# Machine-learning estimates for materials that may not exist (not calculations)

Calculations on WAsO₅ (space group P2₁2₁2₁, #19) with ML-r²SCAN+U yield a bulk modulus of 52 GPa.
With ML-DFT-r2SCAN, we obtain for FePd2Ga2 (space group I4/mmm) a bulk modulus of 154 GPa.
Calculations on TaV₁₂Pt₁₅Au₁₁ (space group I4/mmm, #139) with ML-DFT-r2SCAN yield a bulk modulus of 190 GPa.
With ML-r²SCAN+rVV10, we obtain for Ta₂V₃Ru (space group P6₃/mmc, #194) a bulk modulus of 244 GPa.